ML-r2SCAN+rVV10 shifted to the HSE06 gap gives InPaO$_{4}$ in No. 141 a refractive index at long wavelengths of 2.23.
ML-r2SCAN+rVV10 shifted to the HSE06 gap gives C$_{18}$H$_{26}$Mn$_{4}$N$_{6}$O$_{14}$ in No. 2 a refractive index at long wavelengths of 1.65.
ML-r2SCAN+rVV10 shifted to the HSE06 gap predicts that In$_{2}$MnMgTe$_{4}$ in No. 121 has a refractive index at long wavelengths of 2.95.
ML-r2SCAN shifted to the HSE06 gap gives orthorhombic LaLuO$_{3}$ a refractive index at long wavelengths of 1.99.